A fitted model's guesses for possibly hypothetical materials (not first-principles results):

With ML-DFT-r2SCAN, we obtain for monoclinic YOHS [P2_1/m] a ΔH_f of -2.27 eV atom⁻¹. With ML-r2SCAN with HSE06 band edges, we obtain for Pm on Ca's site in CaSi(BO3)2 [R-3] (remark: further charges may be stable; 4f levels left out) a (+1/0) defect level above the top of the valence band of 6.58 eV. Calculations on bilayer V2Te3 with ML-r2SCAN+rVV10 (remark: this method failed a lab check) yield a separation work of 0.343 J m⁻². Calculations on triclinic Si11H12ClNO3 [P-1] with ML-r2SCAN+rVV10 yield a CBM effective mass of 2.67 m₀.